Estimates, from a fitted model

Columns: ML-estimated high-frequency permittivity; ML-estimated Young's modulus [GPa]
Pd2TiSe6 | 13.8 47.4
Ca5NiSb3 | 9.8 68
Al0.89In0.11N | 4.36 284
Sr2CaCuO4 | 4.52 149
Rb4Lu2Fe3S9 | 4.66 39.9
In2CuS4 | 7.8 63
Dy2Ti2S7 | 10.6 101
CsRh5S8 | 12.3 124
Ba2SeO4 | 3.38 63
Mg0.99Fe0.01O | 2.95 308
Al0.12Ga0.38In0.5P0.9As0.1 | 9.1 101
Br6Ce2O19 | 3.60 41.8
Mg2Ge3Te8 | 11.5 34.3
Ba5P5S14 | 4.59 37.8
VCoFe2O6 | 5.9 154
CaP0.8217N0.0083 | 7.7 78
Bi0.14Y0.86VO4 | 4.14 126
Sr2Mg2Fe12O22 | 4.83 154
BeSc2Te4 | 9.7 58
K3BN2 | 2.99 32.6
Cs3Ag11S16 | 5.8 29.0
Zr3Au2Cl18 | 3.70 17.3
LiNbSiO5 | 3.68 155
Pd0.25Pt0.75SeO4 | 4.60 51